NiAs (10-11) [P63/mmc]/W2C (010) [Pbcn] stack; ML-r2SCAN+rVV10 (remark: this method failed a lab check); work of separation 3.80 J/m²
BaHCl (101) [P4/nmm]/InGaAs2 (100) [P-4m2] [zincblende (110)] stack; ML-r2SCAN+rVV10 (remark: this method failed a lab check); work of separation 0.68 J/m²
Sr3SiO (010) [Pnma]/ZrB2 (10-11) [P6/mmm] stack; ML-r2SCAN+rVV10 (remark: this method failed a lab check); work of separation 1.73 J/m²
ScPt (110) [Pm-3m]/SnSe2 (0001) [P-3m1] stack; ML-r2SCAN+rVV10 (remark: this method failed a lab check); work of separation 1.96 J/m²
P63/mmc Hf2S(10-10) on P63/mmc K3P(0001); ML-r2SCAN+rVV10 (remark: this method failed a lab check); work of separation 0.65 J/m²
Fm-3m RbBr(100) on Fm-3m LiI(100), fit 2; ML-r2SCAN+rVV10 (remark: this method failed a lab check); work of separation 0.20 J/m²
PrSF (001) [P4/nmm]/BaTiO3 (100) [P4mm] stack; ML-r2SCAN+rVV10 (remark: this method failed a lab check); work of separation 0.90 J/m²
Pd2Si (11-21) [P-62m]/Mo (111) [Im-3m] stack; ML-r2SCAN+rVV10 (remark: this method failed a lab check); work of separation 3.81 J/m²
Ti3Se4 (10-10) [P63/m]/BaAg2 (011) [Imma] stack; ML-r2SCAN+rVV10 (remark: this method failed a lab check); work of separation 1.23 J/m²
RbAlF4 (001) [P4/mbm]/Ag2SiS3 (001) [P21/c] stack; ML-r2SCAN+rVV10 (remark: this method failed a lab check); work of separation 0.20 J/m²
I4/mmm Sr4As2O(001) on Pm-3m Ti3InN(100); ML-r2SCAN+rVV10 (remark: this method failed a lab check); work of separation 1.43 J/m²
Nb4AlC3 (0001) [P63/mmc]/Ge (110) [Fd-3m] stack; ML-r2SCAN+rVV10 (remark: this method failed a lab check); work of separation 3.33 J/m²